# Machine-learning estimates for known or invented materials (not simulated directly)

tetragonal Ag2BeSiS4 in I-4 by ML-r²SCAN and r²SCAN+rVV10 -> static dielectric constant ε0 8
BaBeGeO4 in Cm by ML-r²SCAN -> static dielectric constant ε0 10
trigonal CaMn(PO4)2 in P-3 by ML-r²SCAN+U, with HSE06's ε∞ -> static dielectric constant ε0 16
β-NaFeO2-type magnesium tin nitride by ML-r²SCAN -> static dielectric constant ε0 9
LaCuZr2O8 in P-1 by ML-HSE06 -> static dielectric constant ε0 18
Bi2FeMnS6 in P21/c by ML-r²SCAN+U and HSE06 -> static dielectric constant ε0 51
monoclinic FrK7Hg4Ge4Se16 in P21/m by ML-HSEsol -> static dielectric constant ε0 11
triclinic Na4Li4As4S7O7 in P1 by ML-HSE06 -> static dielectric constant ε0 7
rhombohedral FrIF2 in R-3m by ML-r²SCAN -> static dielectric constant ε0 6.5
orthorhombic ZnAlON in Pca21 by ML-r²SCAN -> static dielectric constant ε0 9
AgCuMgF6 in P-31c by ML-r²SCAN and HSE06 -> static dielectric constant ε0 10
trigonal La2ZrAs2F4 in P-3m1 by ML-r²SCAN -> static dielectric constant ε0 34
ScGeO3(OH) in Pmc21 by ML-r²SCAN+U, with HSE06's ε∞ -> static dielectric constant ε0 12
orthorhombic CsBiCuCl5 in Pca21 by ML-r²SCAN+rVV10 and PBEsol -> static dielectric constant ε0 11
trigonal KLiCdS2 in P3m1 by ML-r²SCANh -> static dielectric constant ε0 9
monoclinic Ca4Zr3HfO12 in Cm by ML-HSE06 -> static dielectric constant ε0 27
triclinic C18H24N6O6S2 in P-1 by ML-r²SCAN -> static dielectric constant ε0 4.2
triclinic Si2Se3 in P-1 by ML-r²SCAN and r²SCAN+rVV10 -> static dielectric constant ε0 6.5
orthorhombic ErSBr in Pmmn by ML-r²SCAN and r²SCAN+rVV10 -> static dielectric constant ε0 9
triclinic ThTi14PbO32 in P1 by ML-r²SCAN -> static dielectric constant ε0 49
orthorhombic LaHfTaO6 in P212121 by ML-HSE06 -> static dielectric constant ε0 27
RbAcZn2Co2Te4Br2 in Pmna by ML-r²SCAN+rVV10 and HSE06 -> static dielectric constant ε0 11
tetragonal La6VBMo6O25 in I41/a by ML-PBEsol+U -> static dielectric constant ε0 27
hexagonal La(GaF4)3 in P63/m by ML-r²SCAN -> static dielectric constant ε0 7